| Compound | Space group | Method | Result |
|---|---|---|---|
| V2NiCo | Amm2 | ML-r2SCAN | longitudinal elastic wave velocity (v_l) 6.42 km s⁻¹ |
| La2Zn4Ba3 | C2/m | ML-r2SCAN | ε_2 at 3 eV excluding the intraband (Drude) term 5.87 |